Q: What does ML-r²SCAN on a learned potential's paths give for Sc diffusion via vacancies in Sc3GaO6 (Cmc21) (ion charge: 3, path: the easiest)?
A: The Em is 1.8 eV.

Q: What does ML-DFT (r2SCAN) give for Nb4NiLi (P4/mcc)?
A: The plasma frequency is 3.1 eV.

Task: estimate the ML-r²SCAN+rVV10 result for MgSn18S41 (P1).
Answer: K0 28 GPa

Q: What does ML-DFT (r2SCAN) give for Mo4Fe4GaSi3 (Pmn21)?
A: The E_form is -0.2 eV/atom.

Q: What does ML-r²SCAN+rVV10 give for amorphous Ge0.17As0.59Te0.16Se0.08 (remark: a learned potential made the glass)?
A: The E_form is 0.1 eV/atom.

Task: estimate the ML-PBEsol+U result for Cu3SrO4 (Pmn21).
Answer: ε_inf 7.2

Task: estimate the ML-r²SCAN+rVV10 result for amorphous Si0.68Mg0.19Ti0.13O1.81 (remark: a learned potential made the glass).
Answer: density (d) 2.6 g/cm3

Q: What does ML-r²SCAN+rVV10 give for amorphous Al44Ta34Si22 oxide (remark: a learned potential made the glass)?
A: The Young's modulus is 95 GPa.

Task: estimate the ML-r²SCAN+rVV10 with HSE06 band edges result for Fm-3m KCl(100) on C2/c SrSiO3(10-1).
Answer: valence band discontinuity ΔEv (positive if higher in KCl) 0.1 eV

Task: estimate the ML-G0W0 with spin-orbit coupling result for Bi2CdGeO6 (Pbcn).
Answer: estimated energy gap 3.7 eV

Q: What does ML-DFT (r2SCAN) give for CaHf5N6 (C2/m)?
A: The intrinsic resistivity at 300 K is 20 uOhm cm.

Task: estimate the ML-DFT (r2SCAN) result for Rh and Sc on each other's sites in ScRh2 (Fd-3m) (charge: 0).
Answer: energy required to interchange two atoms on nearby lattice sites 2.4 eV

Q: What does ML-DFT (r2SCAN) give for a neutral vacancy on the O sublattice in K9Rb3Am4O16 (C222) (O-rich)?
A: The defect formation energy is 1.8 eV.

Task: estimate the ML-r²SCAN, quasi-harmonic to first order result for La2Sc3B3O17 (R3).
Answer: average linear CTE at room temperature (r2SCAN) 4 ×10⁻⁶ K⁻¹

Task: estimate the ML-r²SCAN with HSE06 band edges result for Li at an interstitial site in Ba5SnS6 (C2/m) (in the growth that favours it most) (remark: further charges may be stable).
Answer: formation energy with the Fermi level at midgap 0.3 eV

Task: estimate the ML-DFT (r2SCAN) result for Ni2Te2S (C2/m).
Answer: intrinsic resistivity at 300 K 45 uOhm cm

Q: What does ML-DFT (r2SCAN) give for Sr2Ca2Al2TeO10 (P3121)?
A: The valence-band hole effective mass is 4 m_e.

Task: estimate the ML-r²SCAN+rVV10 result for La(NO3)3·6H2O (P-1).
Answer: effective mass of electrons 20 m_e

Q: What does ML-DFT (r2SCAN) give for CaAs2 (Pna21)?
A: The ε_inf is 10.

Q: What does ML-r²SCAN+rVV10 give for C24H36S2NiO8 (P1)?
A: The estimated energy gap is 2.3 eV.

Task: estimate the ML-r²SCAN with HSE06 band edges result for the ZrRu/O-terminated diamond (111) interface (remark: this method failed a lab check).
Answer: Schottky barrier to the conduction band 4.0 eV

Task: estimate the ML-DFT (r2SCAN) result for the (10-12) face of Sr2Mg4Bi4W3O21 (P-3m1).
Answer: IP 6.2 eV

Q: What does ML-r²SCAN+rVV10 with HSE06 band edges give for the potassium bismuth sulfide (10-14)/hexagonal cadmium selenide (10-10) heterojunction?
A: The valence band discontinuity ΔEv (positive if higher in KBiS2) is -0.3 eV.

Q: What does ML-r²SCAN+rVV10 give for an iridium (110) contact to tin monoxide monolayer?
A: The work of separation without relaxation is 3.0 J/m^2.